Values estimated by a neural network for real and hypothetical materials (not calculations):

[ML-r2SCAN+rVV10 with HSE06 band edges] monolayer ZrS2 on Rh(111) (remark: this method failed a lab check): electron Schottky barrier = 0.64 eV
[ML-r2SCAN with HSE06 band edges] BAs(001)–Fe2B interface (remark: this method failed a lab check): electron Schottky barrier = 1.19 eV
[ML-r²SCAN] BaYPd2Si2 (P63/mmc), (10-14) surface: specific surface energy = 0.97 J/m²
[ML-r²SCAN] amorphous SiO2/HfO2 stack with an oxide layer whose cations are 50% gallium and 50% thorium (remark: a learned potential made the glass; this method failed a lab check; the HfO2 is largely crystalline): ΔV_T = -0.144 V
[ML-r2SCAN+rVV10] Si0.58Zr0.23Zn0.19O1.81 glass (remark: a learned potential made the glass): density ρ = 3.40 g cm⁻³
[ML-r²SCAN] Ag2AlTi2 (I4/mmm), (001) surface plane: electron work function = 3.82 eV
[ML-r2SCAN+rVV10] single-layer PbI2 contacted by ZrTe2: work per unit area to rigidly separate the interface = 0.20 J/m²
[ML-HSE06 with spin-orbit coupling where it matters, averaged at 300 K] HfO6Sn2Zr (Cm): ⟨m_h*⟩ (HSE06) = 0.97 m₀
[ML-r²SCAN] silicon magnesium titanium oxynitride glass (Mg/(Si+Mg+Ti) = 0.39, Ti/(Si+Mg+Ti) = 0.06, N/(N+O) = 0.06) (remark: a learned potential made the glass): ΔE_form = -2.81 eV atom⁻¹
[ML-r2SCAN with HSE06 band edges] Ir2P on 6H-SiC(000-1) (remark: this method failed a lab check): electron Schottky barrier = 0.91 eV
[ML-r2SCAN+U] MoO6Ta2 (C2/m): bulk modulus = 202 GPa
[ML-r²SCAN] Y2GaSi (P21/m): predicted bandgap energy = 0.00 eV